Estimates, from a fitted model

# ML-estimated band-gap energy [eV]; ML-estimated ΔH_f [eV atom⁻¹]; ML-estimated Debye temperature θ_D [kelvins]; ML-estimated modulus of elasticity [GPa]; ML-estimated optical dielectric constant
Fe3Ga2O8 is 2.1 -1.90 571 202 4.80
Cu2AsH4CS3N is 2.4 -0.13 246 29.8 4.81
CaFe2H2O6 is 1.5 -1.71 450 106 4.84
MgAl1.3In0.7F8 is 8.7 -3.56 486 117 1.89
Si0.3Ge0.7O2 is 5.9 -2.31 437 89 2.76
RbAuCl3 is 1.7 -1.14 134 19.2 7.5
Mg3Re2H4O9 is 2.8 -1.91 434 117 3.49
Pb0.68Ge0.32Se is 0.37 -0.43 174 53 20.1